Estimates from a network trained on simulations for real and hypothetical materials

ML-r2SCAN gives Ni2Cu3Co20Sc25 [P-31m] an abs. cross section per particle volume (small sphere in water, 700–1350 nm) of 6.54 μm²/μm³.